Predictions of a model fitted to DFT for materials that may not exist (not calculations)

- ZrP₂O₅F₄ (P2₁/m), vacant O site (Vac_{O}): ML-r²SCAN with HSE06 band edges (remark: further charges may be stable) trap level Et − Ev (0/-) 5.78 eV
- Pb2(BO3)Br (P321), Pd on Br's site: ML-r²SCAN with HSE06 band edges (remark: further charges may be stable) trap level Et − Ev (0/-) 2.00 eV
- CdInAsS (R3m), Ni on In's site: ML-HSE06 hybrid DFT (remark: further charges may be stable) trap level Et − Ev (0/-) 0.23 eV
- SbCuSe₂ (C2/m), O substitutional on Se (O_{Se}): ML-r²SCAN with HSE06 band edges (remark: further charges may be stable) trap level Et − Ev (0/-) 0.77 eV
- mercuric sulfide (HgS) (F4̄3m), Li substitutional on Hg (Li_{Hg}): ML-r²SCAN+rVV10 with HSE06 band edges (remark: further charges may be stable) trap level Et − Ev (0/-) 0.04 eV
- gallium(III) nitride (GaN) (P4₂/mnm), Zn substitutional on Ga (Zn_{Ga}): ML-DD-RSH-CAM (remark: further charges may be stable) trap level Et − Ev (0/-) 0.89 eV
- Na₂HgSnTe₃S (Cm), N substitutional on Te (N_{Te}): ML-r²SCAN+rVV10 with HSE06 band edges (remark: further charges may be stable) trap level Et − Ev (0/-) 0.45 eV
- BaC6Te (R3c), Te vacancy: ML-r²SCAN with HSE06 band edges (remark: further charges may be stable) trap level Et − Ev (0/-) 2.17 eV
- ordered Cd₀.₂₅Zn₀.₇₅Te (P4̄3m), Li substitutional on Zn (Li_{Zn}): ML-r²SCAN+rVV10 with HSE06 band edges (remark: further charges may be stable) trap level Et − Ev (0/-) 0.06 eV
- strontia (SrO) (Fm3̄m), Fe substitutional on Sr (Fe_{Sr}): ML-HSE06 hybrid DFT (remark: further charges may be stable) trap level Et − Ev (0/-) 4.25 eV
- Ba3Sc2P4 (C2/c), Sc on P's site: ML-HSE06 hybrid DFT (remark: further charges may be stable) trap level Et − Ev (0/-) 1.35 eV
- iron(II) tungstate (FeWO₄) (P2/c), C substitutional on O (C_{O}): ML-r²SCAN with HSE06 band edges (remark: further charges may be stable) trap level Et − Ev (0/-) 1.01 eV